Surrogate-model predictions

polar orthorhombic HfO2, substitutional Li on the Hf site adjacent to In occupying one Hf site
functional: ML-predicted HSE06
binding energy of the pair in charge state -1: 0.55 eV